Estimates for ideal, clean interfaces

According to ML-predicted r²SCAN+rVV10, P4/mmm TiAlN2(001) [rock salt (100)] on R-3m Bi2Se3(0001) (remark: this method failed a lab check: work of separation) has a W_sep of 0.96 J m⁻².

At the ML-predicted r²SCAN+rVV10 level, P4/mmm TiAl(101) on Fm-3m Cu(111) shows a W_sep of 3.48 J m⁻².

At the ML-predicted r²SCAN+rVV10 level, a Ho(0001) [P63/mmc]/NbC(100) [Fm-3m] stack shows a W_sep of 2.97 J m⁻².

According to ML-predicted r²SCAN+rVV10, a Ba3TiS5(001) [I4/mcm]/AlAs(100) [F-43m] stack has a W_sep of 1.55 J m⁻².

According to ML-predicted r²SCAN+rVV10, R-3c NdAlO3(0001) on P63/mmc InSe(0001) has a W_sep of 0.36 J m⁻².

At the ML-predicted r²SCAN+rVV10 level, a VRh3(111) [Pm-3m]/ScB12(111) [Fm-3m] stack shows a W_sep of 5.84 J m⁻².

According to ML-predicted r²SCAN+rVV10, a CuSe2(101) [Pnnm]/PbSe(100) [Fm-3m] stack (remark: this method failed a lab check: work of separation) has a W_sep of 0.51 J m⁻².

According to ML-predicted r²SCAN+rVV10, a LuMg(100) [Pm-3m]/K(100) [Im-3m] stack has a W_sep of 0.59 J m⁻².

At the ML-predicted r²SCAN+rVV10 level, the Cd(0001)/aluminium diboride-structured YB2(10−11) interface (remark: this method has passed no lab check, and failed one on pairs that react) shows a W_sep of 1.67 J m⁻².

At the ML-predicted r²SCAN+rVV10 level, an IrF3(10-11) [R-3c]/SrSi6N8(100) [Imm2] stack shows a W_sep of 2.8 J m⁻².

At the ML-predicted r²SCAN+rVV10 level, a Zr(10-10) [P63/mmc]/Ti2AlC(0001) [P63/mmc] stack shows a W_sep of 3.74 J m⁻².

At the ML-predicted r²SCAN+rVV10 level, a ZrRh3(100) [Pm-3m]/C(111) [Fd-3m] stack (remark: this method failed a lab check: work of separation) shows a W_sep of 5.19 J m⁻².

According to ML-predicted r²SCAN+rVV10, a Nb5Si3(100) [I4/mcm]/MoSi2(001) [I4/mmm] stack has a W_sep of 3.96 J m⁻².

At the ML-predicted r²SCAN+rVV10 level, Im-3m K(100) on Pm-3m Cu3Au(100) shows a W_sep of 1.21 J m⁻².

According to ML-predicted r²SCAN+rVV10, a Zn(0001) [P63/mmc]/YH2(110) [Fm-3m] stack has a W_sep of 1.54 J m⁻².

At the ML-predicted r²SCAN+rVV10 level, a TiTc(110) [Pm-3m]/SiC(110) [F-43m] stack (remark: this method failed a lab check: work of separation) shows a W_sep of 5.41 J m⁻².

At the ML-predicted r²SCAN+rVV10 level, a ScRh3(110) [Pm-3m]/GaAs(110) [F-43m] stack (remark: this method failed a lab check: work of separation) shows a W_sep of 3.09 J m⁻².

According to ML-predicted r²SCAN+rVV10, a BAs(111)A [F-43m]/CrI3(0001) [R-3] stack has a W_sep of 0.41 J m⁻².

According to ML-predicted r²SCAN+rVV10, a VN(100) [Fm-3m]/CuScS2(11-20) [P3m1] stack (remark: this method failed a lab check: work of separation) has a W_sep of 0.86 J m⁻².

According to ML-predicted r²SCAN+rVV10, P63/mmc V2AlC(10-10) on P63/mmc Re(10-10) has a W_sep of 3.47 J m⁻².

At the ML-predicted r²SCAN+rVV10 level, a CaGeN2(110) [I-42d]/La2SiO5(100) [P21/c] stack shows a W_sep of 1.37 J m⁻².

At the ML-predicted r²SCAN+rVV10 level, a Li(110) [Im-3m]/Au(100) [Fm-3m] stack shows a W_sep of 3 J m⁻².

At the ML-predicted r²SCAN+rVV10 level, a Ti2N(111) [P42/mnm]/UO3(110) [Pm-3m] stack (remark: this method failed a lab check: work of separation) shows a W_sep of 3.38 J m⁻².

At the ML-predicted r²SCAN+rVV10 level, a TaN(10-10) [P-6m2]/ZnSe(110) [F-43m] stack (remark: this method failed a lab check: work of separation) shows a W_sep of 0.42 J m⁻².